Predictions of a model fitted to DFT for possibly hypothetical materials.

ML-HSE06 run on CaGa2O4(001) in P2/m, monoclinic, from the bulk band edges finished: ionization potential = 4.8 eV
ML-HSE06 run on Sr3Ca2Hg3F16(110) in Pm-3m, cubic, from the bulk band edges finished: ionization potential = 8.4 eV
ML-HSE06 run on Ac2SnO2S3(100) in P21/c, monoclinic, from the bulk band edges finished: ionization potential = 6.0 eV
ML-HSE06 run on Sc2OTe2 in P21/c, (100) surface, from the bulk band edges finished: ionization potential = 5.2 eV
ML-HSE06 run on BiMnSe2I(131) in C2/m, monoclinic, from the bulk band edges finished: ionization potential = 5.7 eV
ML-HSE06 run on Li2Ga2Si15Ge13(20-1) in C2, monoclinic, from the bulk band edges finished: ionization potential = 4.8 eV
ML-HSE06 run on BaAl2O4(10-10) in P63, hexagonal, from the bulk band edges finished: ionization potential = 6.8 eV
ML-HSE06 run on Mg6SiRh2Se13 in P-1, (010) surface, from the bulk band edges finished: ionization potential = 5.8 eV
ML-r²SCAN run on CsZn6Ag2B3O12(10-2) in P21, monoclinic, from the bulk band edges finished: ionization potential = 5.3 eV
ML-r²SCAN run on ZnB3O4(OH)3 in P21/c, (10-1) surface, from the bulk band edges finished: ionization potential = 7.7 eV
ML-HSE06 run on Mg4Zn4TeS7 in P-4m2, (112) surface, from the bulk band edges finished: ionization potential = 6.1 eV
ML-r²SCAN+U run on MgV2O6(11-1) in C2/c, monoclinic, from the bulk band edges finished: ionization potential = 9.2 eV
ML-HSE06 run on Li3Tc2O8F(210) in Pnma, orthorhombic, from the bulk band edges finished: ionization potential = 9.4 eV
ML-HSE06 run on SrCa3Lu8O16(11-2) in Pm, monoclinic, from the bulk band edges finished: ionization potential = 6.0 eV
ML-HSE06 run on Ba2FeO3F(001) in P4/nmm, tetragonal, from the bulk band edges finished: ionization potential = 4.2 eV
ML-r²SCAN+rVV10 run on FrNiPS4(112) in I4/mcm, tetragonal, from the bulk band edges finished: ionization potential = 5.1 eV